Output of a DFT surrogate for materials that may not exist.

compound; symmetry; theory; result
orthorhombic Sn2IF3; C2221, No. 20; ML-DFT-r2SCAN; hole mass 0.96 m_e
monoclinic KLiMnO2; C2/m, No. 12; ML-r2SCAN+U; hole mass 10.1 m_e
rhombohedral PbSnTeSe; R3m, No. 160; ML-r2SCAN+rVV10; hole mass 0.143 m_e
orthorhombic Y3GaS6; Cmc21, No. 36; ML-DFT-r2SCAN; hole mass 0.93 m_e
triclinic Cd7Zn8SnSe8S8; P1, No. 1; ML-DFT-r2SCAN; hole mass 0.97 m_e
C22H32N2NiO10; P1; ML-r2SCAN+rVV10; hole mass 14.7 m_e
monoclinic BaAl2O3(CrO4)(Cr2O7); Cc, No. 9; ML-r2SCAN+U; hole mass 13.6 m_e
orthorhombic ZnMoO4; Cmmm, No. 65; ML-DFT-r2SCAN; hole mass 1.52 m_e
monoclinic Fe3TeO7; C2, No. 5; ML-r2SCAN+rVV10, without spin-orbit coupling, averaged at 300 K, over all directions; mean hole mass 9.2 mₑ
triclinic Li13H12Br2O5; P-1, No. 2; ML-r2SCAN+rVV10; hole mass 11.9 m_e
rhombohedral Al31RhO48; R3, No. 146; ML-DFT-r2SCAN; hole mass 16.9 m_e
monoclinic O6Cl16I2N2Pd; C2/c, No. 15; ML-r2SCAN+rVV10; hole mass 8.7 m_e
monoclinic ScZr3N5; Cm, No. 8; ML-r2SCAN, averaged at 300 K, over all directions; mean hole mass 0.95 mₑ
TiCuAgHgF9; R3c; ML-DFT-r2SCAN; hole mass 14.7 m_e
triclinic RbIrBr2F3; P1, No. 1; ML-r2SCAN+rVV10; hole mass 5.1 m_e
tetragonal Fr4Mn2PoO6; I-4m2, No. 119; ML-DFT-r2SCAN; hole mass 7.0 m_e